Sr3O has an ML-estimated volume resistivity of 27 μΩ cm at room temperature.

La3BiO — ML-estimated resistivity ρ: 62 μΩ cm